Provenance: each value below was estimated by a machine-learned model emulating the named method, and none was calculated or measured. Some random noise has been added.

We report the estimated HSE06 pairing energy (isolated neutral defects minus neutral pair, positive if bound) for a complex of substitutional Nb on the B site and a single Ru interstitial at nearest-neighbour separation in cubic BN as 0.5 eV.
Q: What is the estimated r2SCAN dopant segregation energy (positive if the dopant prefers the semiconductor interior to every interface site) for PtGa2 on Si(111) with the H_i defect at the interface (remark: an idealized interface)? A: -1.1 eV.
[estimated HSE06] The association energy (energy released on pairing, with all species neutral) for the first-neighbour pair formed by one B atom in an interstitial position and the Mn-on-Zn substitution in ZnSe (F-43m) is 2.3 eV.
The estimated HSE06 number for the pair binding energy of GaP with Zr substituting for Ga sitting right next to the N interstitial (remark: all defects neutral) is about 2.9 eV.
In estimated HSE06, the interstitial trapping energy associated with the complex formed when the Au interstitial joins a vacancy whose nearest neighbours include two Al in Ge (remark: all defects neutral) is about 4.5 eV.
For CrB-type VB(111) covered first with O at a dose of 1.0e15 cm^-2 and then with Pd(111) (remark: this method has passed no lab check, and failed one on pairs that react), the estimated r2SCAN+rVV10 work of adhesion (energy per area to part the interface into relaxed surfaces, leaving the impurity where the energy is lower) is 1.0 J/m2.
The predicted pair binding strength (energy by which the neutral pair lies below its separate neutral constituents) for the nearest-neighbour configuration of a single Zn interstitial and the Cl_Si substitutional defect in silicon, using estimated HSE06, is about 2.49 eV.
For Pb(111) bonded to rhombohedral trifluoride-type AlF3(01-12) with 7.3e14 N atoms per square centimetre in between (remark: this method failed a lab check: a work of adhesion's change between two substrates), the estimated r2SCAN+rVV10 work of separation (relaxed separated slabs minus the joined interface, per unit area, with the impurity on its preferred side) is 0.1 J/m².
With estimated HSE06, the binding energy (cost of moving the two defects far apart, all species neutral) for the defect formed when the V_Al defect captures the Cl interstitial in LaAlO3 (R-3c) is about 4.46 eV.
When Au at a site normally held by Ge and H substituting for Ge on neighbouring sites in germanium is treated with estimated HSE06, the pair binding energy (energy of the isolated neutral defects minus that of the neutral pair) is about 1.1 eV.
The value we adopt for the estimated r2SCAN segregation energy (energy change on moving the dopant from inside the semiconductor to its most stable interface site) of the Sb/SiGe(001) interface with P on a host lattice site (remark: an idealized interface) is -0.5 eV.
